Estimates for ideal, clean interfaces

## Al3Sc(111) on GeO2(0001) (quartz structure)
surrogate r2SCAN+rVV10 results
remark: this method failed a lab check: a work of adhesion's change between two substrates
interfacial cleavage energy: 0.58 J/m^2

## film of NaInSe2(10-14) on cadmium tin arsenide (110)
surrogate r2SCAN+rVV10 results
work of separation (WoS): 0.55 J/m^2

## film of diiridium phosphide (111) on ditantalum silicide (112)
surrogate r2SCAN+rVV10 results
work of separation (WoS): 4.42 J/m^2

## film of silicon triboride (110) on lanthanum scandate (001)
surrogate r2SCAN+rVV10 results
work of separation (WoS): 2.16 J/m^2

## film of LaMg3(111) on HoMg(110)
surrogate r2SCAN+rVV10 results
work of separation (WoS): 1.73 J/m^2

## film of SRO(010) on silicon disulfide (010)
surrogate r2SCAN+rVV10 results
remark: this method failed a lab check: work of separation
work of separation (WoS): 0.83 J/m^2

## Pm-3m TiRe(110) on P63/mmc Sr(10-11)
surrogate r2SCAN+rVV10 results
work of separation (WoS): 2.03 J/m^2

## film of Pd3Sn(100) on barium magnesium tungstate (100)
surrogate r2SCAN+rVV10 results
remark: this method failed a lab check: work of separation
work of separation (WoS): 1.62 J/m^2

## film of scandium monoselenide (100) on ZrIr3(110)
surrogate r2SCAN+rVV10 results
work of separation (WoS): 3.55 J/m^2

## film of Pd3Sn(111) on CuAu3(110)
surrogate r2SCAN+rVV10 results
work of separation (WoS): 2.44 J/m^2

## film of tantalum diboride (10-11) on LiZn(100)
surrogate r2SCAN+rVV10 results
work of separation (WoS): 2.1 J/m^2

## film of CuAl(10-1) on ThNi2(10-10)
surrogate r2SCAN+rVV10 results
work of separation (WoS): 4.33 J/m^2

## P63/mmc Pr(0001) on P-3m1 SrZn2As2(0001)
surrogate r2SCAN+rVV10 results
remark: this method failed a lab check: work of separation
work of separation (WoS): 2 J/m^2

## film of TiPtGe(100) on SrCuAs(10-10)
surrogate r2SCAN+rVV10 results
work of separation (WoS): 1.61 J/m^2

## film of titanium diantimonide (112) on CaIn2P2(0001)
surrogate r2SCAN+rVV10 results
remark: this method failed a lab check: work of separation
work of separation (WoS): 1.57 J/m^2

## film of dicobalt boride (101) on Ag2BaSnS4(010)
surrogate r2SCAN+rVV10 results
remark: this method failed a lab check: work of separation
work of separation (WoS): 1.59 J/m^2